Surrogate-model predictions

[estimated r2SCAN+rVV10] VB2(10-11) [P6/mmm] on a BiTi8O7(010) [Cmmm] substrate: interface separation energy = 2.51 J m⁻²
[estimated r2SCAN+rVV10] VRh3(110) [Pm-3m] on a LiPb(10-11) [R-3m] substrate: interface separation energy = 2.77 J m⁻²
[estimated r2SCAN+rVV10] VTc(110) [Pm-3m] on an In4Sn3O12(01-1) [P-1] substrate (remark: this method failed a lab check: work of separation): interface separation energy = 2.93 J m⁻²
[estimated r2SCAN+rVV10] I4/mcm CuAl2(110) on R-3m KLaTe2(01-12) (remark: this method failed a lab check: work of separation): interface separation energy = 0.82 J m⁻²
[estimated r2SCAN+rVV10] Ca(001) on a Ta2C(0001) substrate (remark: this method has passed no lab check, and failed one on pairs that react): work of interfacial separation per unit area = 2.14 J m⁻²
[estimated r2SCAN+rVV10] PtSi(100) [Pnma] on a CaAgP(10-10) [P-62m] substrate (remark: this method failed a lab check: work of separation): interface separation energy = 2.37 J m⁻²
[estimated r2SCAN+rVV10] I-4 Ni3P(100) on Fm-3m SnF3(100) (remark: this method failed a lab check: work of separation): interface separation energy = 0.8 J m⁻²
[estimated r2SCAN+rVV10] Co2Si(001) [Pnma] on a GaPO4(10-10) [P3_121] substrate (remark: this method failed a lab check: work of separation): interface separation energy = 0.95 J m⁻²
[estimated r2SCAN+rVV10] Pmmn TaNi3(001) on P-3m1 ZrS2(0001) (remark: this method failed a lab check: work of separation): interface separation energy = 1.52 J m⁻²
[estimated r2SCAN+rVV10] Pa-3 PdAs2(110) on P63/m Ti3Se4(10-10): interface separation energy = 1.36 J m⁻²
[estimated r2SCAN+rVV10] Cr(110) [Im-3m] on a RbHoSe2(10-14) [R-3m] substrate (remark: this method failed a lab check: work of separation): interface separation energy = 1.53 J m⁻²
[estimated r2SCAN+rVV10] Pm-3m NbO(100) on P4/nmm CuMnAs(001): interface separation energy = 3.26 J m⁻²
[estimated r2SCAN+rVV10] Fm-3m LaH2(110) on P42/mnm ZnF2(110) (remark: this method failed a lab check: work of separation): interface separation energy = 1.84 J m⁻²
[estimated r2SCAN+rVV10] GaS(0001) [P6_3/mmc] on a SnF3(111) [Fm-3m] substrate: interface separation energy = 0.15 J m⁻²
[estimated r2SCAN+rVV10] Ti(0001) [P6_3/mmc] on a LiGa(110) [Fd-3m] substrate: interface separation energy = 2.74 J m⁻²
[estimated r2SCAN+rVV10] TiSi2(010) [Fddd] on an Y5Si3(10-10) [P6_3/mcm] substrate: interface separation energy = 2.55 J m⁻²
[estimated r2SCAN+rVV10] WC(10-10) [P-6m2] on a Hf3Al3C5(0001) [P6_3/mmc] substrate: interface separation energy = 4.41 J m⁻²
[estimated r2SCAN+rVV10] Be(0001) on a β-gallia-structured Al2O3(100) substrate (remark: this method failed a lab check: a work of adhesion's change between two substrates): work of interfacial separation per unit area = 0.4 J m⁻²
[estimated r2SCAN+rVV10] NiSi(111) [Pnma] on an YH2(111) [Fm-3m] substrate: interface separation energy = 2.51 J m⁻²
[estimated r2SCAN+rVV10] Fe3Si(111) [Fm-3m] on an InP(111)B [F-43m] substrate (remark: this method failed a lab check: work of separation): interface separation energy = 3.14 J m⁻²
[estimated r2SCAN+rVV10] Fm-3m BaF2(111) on P63/mmc Zr2N2S(0001): interface separation energy = 0.55 J m⁻²
[estimated r2SCAN+rVV10] Rh2O3(100) [Pbcn] on a Sr2Si(001) [Pnma] substrate: interface separation energy = 2.58 J m⁻²
[estimated r2SCAN+rVV10] MoB(001) [I4_1/amd] on a TiS3(001) [P2_1/m] substrate (remark: this method failed a lab check: work of separation): interface separation energy = 1.19 J m⁻²
[estimated r2SCAN+rVV10] Ta(110) on a CaWO4(001) substrate (remark: this method failed a lab check: a work of adhesion's change between two substrates): work of interfacial separation per unit area = 1.68 J m⁻²